## Cd2GeO4 (cadmium orthogermanate) in #122, (110) facet
ML-r2SCAN results
ionisation energy: 7.2 eV